Estimated by a model fitted to DFT

Q: What does ML-estimated HSE06 give for Ga on Sn's site next to Li on Sn's site in rutile SnO2 in P42/mnm?
A: The complex binding energy (positive = bound) for neutral defects is 1.35 eV.

Task: estimate the estimated HSE06 result for a carbon dopant on a hafnium site adjacent to a selenium dopant on an oxygen site in monoclinic hafnia.
Answer: complex binding energy (positive = bound) for C_Hf⁰ + Se_O⁶⁺ -> (C_Hf–Se_O)⁶⁺ 3.77 eV

Task: estimate the ML-estimated HSE06 result for a chlorine dopant on a nitrogen site adjacent to antisite nitrogen on the boron sublattice in hexagonal boron nitride.
Answer: complex binding energy (positive = bound) for neutral defects 4.12 eV

Q: What does ML-r2SCAN give for titanium interstitial migration in diamond-cubic silicon in Fd3̄m, No. 227 (q=+2)?
A: The migration barrier is 1.61 eV.

Task: estimate the ML-estimated r2SCAN result for ruthenium interstitial migration in zinc-blende boron arsenide in F4̄3m, No. 216 (q=+2).
Answer: migration barrier 2.5 eV

Task: estimate the ML-r2SCAN result for iron interstitial migration in rutile titania in P4₂/mnm, No. 136 (q=+4).
Answer: migration barrier 1.41 eV

Q: What does ML-HSE06 give for the carbon vacancy adjacent to an interstitial fluorine atom in 3C-silicon carbide in F4̄3m, No. 216 (remark: shallow levels aren't counted)?
A: The (3+/1+) CTL above the VBM is 0.36 eV.

Task: estimate the ML-predicted HSE06 result for Sb on Ge's site next to interstitial K in diamond-cubic Ge in Fd-3m.
Answer: complex binding energy (positive = bound) for Sb_Ge¹⁺ + Kᵢ¹⁺ -> (Sb_Ge–Kᵢ)²⁺ -0.25 eV